AgZn2GaS4 (space group I-42m), F on S's site
functional: ML-HSE06
remark: further charges may be stable
acceptor ionization energy (0/-1): 2.08 eV

V$_6$BiGdO$_{18}$ (space group P1), Vac$_\text{Gd}$ center
functional: ML-r²SCAN with HSE06 band edges
remark: further charges may be stable
acceptor ionization energy (0/-1): 1.28 eV

Cs$_2$MoO$_9$P$_2$ (space group Pmmn), V$_\text{Cs}$ center
functional: ML-r²SCAN with HSE06 band edges
remark: further charges may be stable
acceptor ionization energy (0/-1): 1.58 eV

BaGa(BO3)F2 (space group P63/m), N on O's site
functional: ML-HSE06
remark: further charges may be stable
acceptor ionization energy (0/-1): 3.10 eV

HfTh2O6 (space group F-43m), interstitial O
functional: ML-HSE06
remark: further charges may be stable
acceptor ionization energy (0/-1): 1.62 eV

Sn$_2$TiO$_4$ (space group P4$_2$/mbc), Si$_\text{Ti}$ center
functional: ML-r²SCAN with HSE06 band edges
remark: further charges may be stable
acceptor ionization energy (0/-1): 1.80 eV

CoP$_2$ (space group P2$_1$/c), C$_\text{P}$ center
functional: ML-DD-RSH-CAM
remark: further charges may be stable
acceptor ionization energy (0/-1): 0.13 eV

AgK$_2$As (space group Cmcm), Ni$_\text{Ag}$ center
functional: ML-r²SCAN+rVV10 with HSE06 band edges
remark: further charges may be stable
acceptor ionization energy (0/-1): 1.58 eV

MgBaF$_4$ (space group Cmc2$_1$), V$_\text{F}$ center
functional: ML-r²SCAN with HSE06 band edges
remark: further charges may be stable
acceptor ionization energy (0/-1): 8.12 eV

CuGa2GeS2 (space group I-4m2), Mg on Ga's site
functional: ML-HSE06
remark: further charges may be stable
acceptor ionization energy (0/-1): 0.17 eV

Sn3GeSe4 (space group Pm), Sb on Se's site
functional: ML-r²SCAN+rVV10 with HSE06 band edges
remark: further charges may be stable
acceptor ionization energy (0/-1): 0.03 eV

CuBaSF (space group P4/nmm), Pm$_\text{Cu}$ center
functional: ML-DD-RSH-CAM
remark: further charges may be stable; 4f levels left out
acceptor ionization energy (0/-1): 3.13 eV

BiAg$_2$InY$_3$NaSe$_8$ (space group C2/m), Sb$_\text{Se}$ center
functional: ML-r²SCAN with HSE06 band edges
remark: further charges may be stable
acceptor ionization energy (0/-1): 0.05 eV

MnLaPoO$_6$ (space group C2/c), V$_\text{La}$ center
functional: ML-r²SCAN with HSE06 band edges
remark: further charges may be stable
acceptor ionization energy (0/-1): 0.76 eV

TaLuO$_4$ (space group P2/c), Lu$_\text{Ta}$ center
functional: ML-HSE06
remark: further charges may be stable
acceptor ionization energy (0/-1): 0.94 eV

CaSnF6 (space group R-3), Al on Sn's site
functional: ML-HSE06
remark: further charges may be stable
acceptor ionization energy (0/-1): 2.09 eV

Ag$_3$ClSeO$_3$ (space group R3c), Cl$_\text{O}$ center
functional: ML-HSE06
remark: further charges may be stable
acceptor ionization energy (0/-1): 1.47 eV

TaGaSrO$_5$ (space group C2/c), Cu$_\text{Sr}$ center
functional: ML-r²SCAN with HSE06 band edges
remark: further charges may be stable
acceptor ionization energy (0/-1): 2.90 eV

Mg5Zn2Sn3Te2Se8 (space group I-4), Li on Sn's site
functional: ML-r²SCAN+rVV10 with HSE06 band edges
remark: further charges may be stable
acceptor ionization energy (0/-1): 0.21 eV

AlCuO$_2$ (space group R$\bar{3}$m), N$_\text{O}$ center
functional: ML-HSE06
remark: further charges may be stable
acceptor ionization energy (0/-1): 0.68 eV

CuYTe$_2$ (space group P3m1), V$_\text{Cu}$ center
functional: ML-r²SCAN+rVV10 with HSE06 band edges
remark: further charges may be stable
acceptor ionization energy (0/-1): 0.00 eV

Al2BiSb (space group #122), Ca_Al
functional: ML-r²SCAN+rVV10 with HSE06 band edges
remark: further charges may be stable
acceptor ionization energy (0/-1): 0.04 eV

MgSr$_3$Sb$_2$O$_9$ (space group P6$_3$/mmc), V$_\text{O}$ center
functional: ML-r²SCAN with HSE06 band edges
remark: further charges may be stable
acceptor ionization energy (0/-1): 4.17 eV

InKO$_2$ (space group Pbca), V$_\text{K}$ center
functional: ML-HSE06
remark: further charges may be stable
acceptor ionization energy (0/-1): 0.59 eV